# Output of a DFT surrogate

With ML-r²SCAN+rVV10, we obtain for monolayer ZrS2 on Cd(10-10) a work per unit area to rigidly separate the interface of 0.5 J m⁻². Calculations on the Y (101̄0)/single-layer GeS junction with ML-r²SCAN+rVV10 yield a work per unit area to rigidly separate the interface of 5.1 J m⁻².